formula  symmetry  case  functional  remark  result
Ta2AlC/ZnO(0001) interface  -  -  ML-r2SCAN with HSE06 band edges  this method failed a lab check  electron barrier -0.6 eV
monoclinic InPaO4  P2/c, no. 13  -  ML-r2SCAN+rVV10  -  shear modulus 64 GPa
PbMoF6  P-1  interstitial Pt  ML-r2SCAN with HSE06 band edges  further charges may be stable  transition level above valence band (+1/0) 1.7 eV
monoclinic VRuAl2O6  C2, no. 5  at a temperature of 300 K  ML-r2SCAN+U  -  isotopically pure lattice thermal conductivity 18 W/(m K)
rhombohedral IrLaCa3O6  R-3c, no. 167  -  ML-HSE06  -  estimated band gap 3.6 eV
orthorhombic MnSr2O3  Pca21, no. 29  -  ML-HSE06  -  estimated band gap 2.8 eV
orthorhombic Mn2Ti3Si3  Cmcm, no. 63  -  ML-r²SCAN  -  formation energy -0.6 eV/atom
C23O6Si71 glass (2.517 g/cm3)  -  -  ML-r2SCAN+rVV10  a learned potential made the glass  formation energy 0.0 eV/atom
a-HfSiO4/RuAg interface  -  -  ML-r²SCAN  a learned potential made the glass; this method failed a lab check  effective work function 4.2 eV
orthorhombic NbNa3O2Se2  Fmm2, no. 42  -  ML-r2SCAN+rVV10  -  electron effective mass 1.3 m_e
two-layer KF(H2O)2  -  -  ML-r2SCAN+rVV10  this method failed a lab check  work of separation 0.56 J/m²
trigonal Mn4Mg6Hf8N9  P3, no. 143  (02-21) surface  ML-r²SCAN  -  surface energy 1.6 J/m2
P6/mmm YB2(11-20) on Pm-3m KZnF3(100), fit 3  -  -  ML-r2SCAN+rVV10 with HSE06 band edges  this method failed a lab check  electron barrier 1.5 eV
HfTaONS2  R3m  -  ML-G0W0 with spin-orbit coupling  -  estimated band gap 2.1 eV
wurtz-stannite AgCd2GaS4(010) on top of monoclinic InGa3N4(010) [wurtzite (11-20)]  -  -  ML-r2SCAN+rVV10  this method failed a lab check  work of separation 1.0 J/m²
monoclinic Cd2Si2S3O3  P21/c, no. 14  at a temperature of 300 K  ML-r²SCAN  -  isotopically pure lattice thermal conductivity 1.2 W/(m K)
cubic TiSr6O8  Fm-3m, no. 225  iron substituting for titanium (Fe_Ti)  ML-HSE06  further charges may be stable  transition level above valence band (0/-1) 1.4 eV
triclinic C4H14N2O10W2V2  P-1, no. 2  -  ML-r2SCAN+U and r2SCAN+U+rVV10  -  static dielectric constant 6.3
amorphous Sn49Ca46Al5 oxide  -  -  ML-r²SCAN  a learned potential made the glass  static dielectric constant 14
GaAs/GaP heterojunction on a (001) InP substrate  -  -  ML-HSE06 with spin–orbit coupling  this method failed a lab check  electron barrier from the first layer into the second 0.1 eV
tetragonal CoRh3  P4/mmm, no. 123  (311) surface  ML-r²SCAN  -  work function 4.8 eV
InGaAs (In fraction 0.4375)/In0.25Al0.25Ga0.5As heterojunction on a (110) GaAs substrate  -  -  ML-HSE06 with spin–orbit coupling  this method failed a lab check  electron barrier from the first layer into the second 0.4 eV
Hf0.46Y0.28Zr0.26O1.86 glass  -  -  ML-r²SCAN  a learned potential made the glass  static dielectric constant 21
monoclinic Lu2Ho2Na2TeO10  P21/c, no. 14  migration of the sodium interstitial, ion charge: 1, path: the easiest  ML-r2SCAN on a learned potential's paths  -  migration barrier 0.3 eV